Estimated by a model fitted to DFT

{"compound": "hexagonal lanthana", "space_group": "P3̄m1, No. 164", "system": "complex formed by a substitutional Ag impurity at the La site and a substitutional N impurity at the O site (Ag_La–N_O)", "method": "ML-estimated HSE06", "binding energy (positive if they attract) (Ag_La(-1) + N_O(+4) → Ag_La–N_O(+3)) [eV]": 2.75}
{"compound": "molybdenite (molybdenum disulphide)", "space_group": "P6₃/mmc, No. 194", "system": "complex formed by a substitutional Ga impurity at the Mo site and a K interstitial defect (Ga_Mo–Kᵢ)", "method": "estimated HSE06", "binding energy (positive if they attract) (between neutral defects) [eV]": 1.94}
{"compound": "GaP (gallium phosphide)", "system": "complex formed by a substitutional As impurity at the Ga site and a substitutional Mo impurity at the Ga site (As_Ga–Mo_Ga)", "method": "surrogate HSE06", "binding energy (positive if they attract) (between neutral defects) [eV]": 0.34}
{"compound": "wurtzite AlN", "space_group": "P63mc", "system": "Hf on Al's site next to In on Al's site", "method": "surrogate HSE06", "remark": "shallow levels aren't counted", "transition level below conduction band (0/-1) [eV]": 0.46}